TaO(PO4) (P4/n), neutral O vacancy, O-rich by ML-HSE06 → ΔE_f 4.61 eV
monolayer BiOI on Sc(0001) by ML-r2SCAN+rVV10 → energy per unit area to separate the interface into unrelaxed slabs 1.22 J/m²
barium magnesium manganese sulfide (BaMg2MnS4) (P21, monoclinic), (001) slab by an ML model of the study of adsorption in HSE06 (starting from r2SCAN's structures) → hybrid-DFT (HSE06) adsorption energy for *O 1.17 eV
sodium thallium tungsten oxide (NaTl3W2O8) (P-3m1, trigonal) by ML-HSE06 → predicted band-gap energy 4.58 eV
aluminum antimonide (001) contacted by Ti3Ir by ML-r2SCAN with HSE06 band edges (remark: this method failed a lab check) → Schottky barrier to the conduction band 0.97 eV
Th2HK5N4 (P4/ncc, tetragonal) by ML-r2SCAN+rVV10 → electron band mass 0.79 m_0
Ta4V2P3O21 (Pa-3, cubic) by ML-r2SCAN+U → E_form -2.83 eV/atom
Ge2InN (P63/mmc, hexagonal) by ML-r2SCAN → electrical resistivity at 300 K 41.7 μΩ-cm
C9H14BiN3O10S3 (P-1, triclinic) by ML-r2SCAN+rVV10 → predicted band-gap energy 3.34 eV
KSrBiTeO6 (Pc, monoclinic), Tm-on-K substitution by ML-r2SCAN with HSE06 band edges (remark: further charges may be stable; 4f levels left out) → donor level (+1/0) above E_v 2.27 eV
intermetallic AcMg9Ag2 (Pm, monoclinic) by ML-r2SCAN → Drude plasma energy ħΩ_p 3.54 eV
Sn(SO3)2 (P21/c) by ML-r2SCAN → E_form -1.36 eV/atom
RuO4P4 (P1, triclinic), vacant P site by ML-DD-RSH-CAM (remark: further charges may be stable) → acceptor level (0/−1) above E_v 1.82 eV
(130)-oriented MgSnAsP surface (Cc, monoclinic), from the bulk band edges by ML-HSE06 → ionization potential (IP) 5.58 eV
BaNb12Ga2Co3Si2 (Pm-3m, cubic) by ML-r2SCAN → rigidity modulus 63 GPa
Sn in Cu at 400 K by ML-r2SCAN → intergranular segregation free energy -0.63 eV